Rough figures, taken from calculations and perturbed at random

approximate HSE06 predicts that Sn substituting for Ga immediately neighbouring a single O atom replacing N in wurtzite GaN has a pair binding energy (O_N(+1) + Sn_Ga(+1) → O_N–Sn_Ga(+2)) of -0.57 eV. approximate HSE06 gives a complex of arsenic replacing a silicon atom and a carbon atom at an interstitial site in silicon a pair binding energy for a Fermi level at the valence band's top of 0 eV.